Properties predicted by machine learning (not simulated directly):

PuHfTi2Pt [P2/c] by ML-r²SCAN -> ε_2^inter(1 eV) 43.0